* W15Cl13(001) surface (No. 71): ML-r2SCAN meta-GGA WF 4.5 eV
* LiNa3GaP3TeS (No. 44), temperature: 300: ML-r2SCAN+rVV10 direction-averaged phonon thermal conductivity of the isotopically pure crystal at 300 K from the Boltzmann transport equation with r2SCAN 2.1 W/m-K
* a-S60As28Sb12: ML-r2SCAN+D3 (remark: a learned potential made the glass) estimated bandgap energy with band tails omitted 2.0 eV
* Sr5Mg4Al4 (No. 87): ML-r2SCAN meta-GGA plasma frequency ωp 2.8 eV
* GeP2S6 (No. 146): ML-HSE06 hybrid DFT optical dielectric constant 6.7
* OsGa35Al3N39 (No. 146), neutral N monovacancy, N-rich limit: ML-r2SCAN meta-GGA E_f 1.4 eV
* NbPd3/Si(110) Schottky contact, with Cl segregation: ML-r2SCAN with HSE06 band edges (remark: this method failed a lab check) n-type Schottky barrier 0.5 eV
* a-Y2O3-P2O5-Ta2O5 (molar ratio 44:33:23): ML-r2SCAN meta-GGA (remark: a learned potential made the glass) static k value 13
* C14H12O4S8 (No. 2), temperature: 300: ML-r2SCAN+rVV10 direction-averaged phonon thermal conductivity of the isotopically pure crystal at 300 K from the Boltzmann transport equation with r2SCAN 1.4 W/m-K
* Fe2WO6(100) surface (No. 136), from the bulk band edges: ML-r2SCAN+U ionization potential 8.1 eV
* Ca3Co2O7 (No. 9): ML-r2SCAN+U (remark: without LO-TO splitting) highest phonon wavenumber at q = 0 (without LO–TO splitting) 660 cm-1
* Zr2Si/AlN(0001) Schottky contact: ML-r2SCAN meta-GGA interfacial energy γ 2.0 J/m²
* BaMo4N6 (Pmm2): ML-r2SCAN meta-GGA formation enthalpy -0.7 eV per atom
* amorphous Si64Al30Ti6 oxide: ML-r2SCAN meta-GGA (remark: a learned potential made the glass) energy of formation -3.0 eV per atom
* SbTa gate on SiO2: ML-r2SCAN meta-GGA (remark: a learned potential made the glass) unrelaxed work of separation 0.1 J/m²
* a-HfO2-La2O3-TiO2 (molar ratio 43.4:20.5:36.1): ML-r2SCAN with HSE06's shift (remark: a learned potential made the glass; this method failed a lab check) estimated Eg (Tauc) 4.5 eV